According to ML-GW (G0W0@r2SCAN), Al6In4Sb7As3 in P-4m2 has a predicted minimum direct band gap with spin-orbit coupling of 1.04 eV.
At the ML-hybrid DFT (HSE06) level, CuAl3O6 in R32 shows a refractive index of 2.15.